{"compound": "tetragonal intermetallic Pt2CuAl(112) slab", "space_group": "I4/mmm", "method": "ML-r2SCAN+rVV10", "WF [eV]": 5.10}